Formula	Theory	Remark	Modulus of elasticity [GPa]
amorphous Co46B16Fe17Nb21	ML-r2SCAN	a learned potential made the glass; the modulus is about 15% above a fully relaxed glass's	171
amorphous S84Zn16 oxide	ML-r2SCAN+rVV10	a learned potential made the glass	42